Estimates, from a fitted model

# ML-estimated thermal expansion coefficient [10⁻⁶/K]; ML-estimated heat of formation [eV atom⁻¹]; ML-estimated bulk modulus B [GPa]; ML-estimated θ_D [kelvin]
Ni₃(LaO₃)₂ 13.5 -2.41 140 418
K₂O₃P 25.4 -2.49 36 335
MnTa4Se8 11.5 -0.92 63 215
RbZrAsO₅ 8.8 -2.59 69 386
Ca2NiTeO6 11.2 -2.27 150 489
BaIn₂Ge₂O₈ 7.1 -2.18 80 332
Cr₁.₉₂Fe₀.₀₈O₃ (R-3c) 7.3 -2.33 230 689
chlorine dioxide 44.6 0.02 10 190
FeAsO 10.7 -0.98 150 564
Mg₂MnO₄ 8.8 -2.63 150 670
Ce₀.₉₈Sm₀.₀₂ 7.0 -0.08 20 135
Ge₅Se₁₂Tl₄ 16.2 -0.37 21 149
V₁.₇₁Fe₀.₂₉ 9.2 -0.08 180 448
OCoSn 12.7 -0.90 120 357
RbCoAs₂O₇ (P2₁/c) 14.1 -1.61 53 340
ZrAu2 11.0 -0.62 160 223